orthorhombic IrRhZr2 [Cmcm, no. 63]
functional: ML-r²SCAN
optical dielectric constant (imaginary part, 633 nm): 22.5

tetragonal AgAs2BaMn [I-4m2, no. 119]
functional: ML-r²SCAN
θ_Debye: 225 K

tetragonal Cu3MnNi12 [P4/mmm, no. 123]
functional: ML-r²SCAN
cohesive energy with SOC: 4.38 eV atom⁻¹

trigonal GdO6SbTe [P-31c, no. 163]
functional: ML-r²SCAN+U shifted to the HSE06 gap
direct absorption coefficient at 589 nm: 0.0 per μm

orthorhombic Pd3S2Se2Sn [Pmm2, no. 25]
functional: ML-r²SCAN
C44: 14.9 GPa

monoclinic Br8Sc2Sr [C2/m, no. 12], absolute temperature 300 K
functional: ML-r²SCAN
κ_lat (c axis): 0.54 W/m-K

TaFeRu [Pmmn]
functional: ML-r²SCAN
mean acoustic wave velocity: 2.88 km s⁻¹

Li2TiTe3 [C2/m], neutral Li vacancy, Li-rich
functional: ML-r²SCAN
unrelaxed defect formation energy: 2.00 eV

trigonal Ac3GaN6P2 [P-3m1, no. 164]
functional: ML-r²SCAN
in-plane electron effective mass m*_ab: 0.55 m_e

melt-quenched amorphous yttrium-silicon-phosphorus-tellurium (31 at.% Y, 8 at.% Si, 4 at.% P and 57 at.% Te)
functional: ML-r²SCAN+rVV10
remark: a learned potential made the glass
avg. bond length: 2.759 angstrom

orthorhombic Cu2GeMgS2Te2 [Amm2, no. 38]
functional: ML-r²SCAN+rVV10
Θ_D from the first moment of the phonon DOS: 330 K

Y2Ti2O5S2 [I4/mmm]
functional: ML-HSE06
n: 2.36